ML estimates for possibly hypothetical materials (not calculations)

When Na4Ce2Mn3Hg3Ir3Cl30 in C2 is calculated with ML-r2SCAN+rVV10 shifted to the HSE06 gap, the estimated absorption onset relative to the band gap is 0.136 eV. We ran ML-DFT (r2SCAN) on trigonal intermetallic CrPt2Pd6 in P-3m1 and found that its spin polarization P at the Fermi energy is 10 %.